NbMoB2 (space group Pmc21) / ML-r2SCAN meta-GGA / predicted electronic band gap 0.0 eV